Estimated by a model fitted to DFT

We ran ML-predicted r2SCAN+rVV10 on monoclinic TiS3 (10-1) with a rhombohedral Bi (01-12) overlayer (remark: this method failed a lab check: work of separation) and found that its work of separation W_sep is 0.33 J/m².
When tetragonal IrO2 (110) with an orthorhombic Pd3S (110) overlayer is calculated with ML-predicted r2SCAN+rVV10, the work of separation W_sep is 2.22 J/m².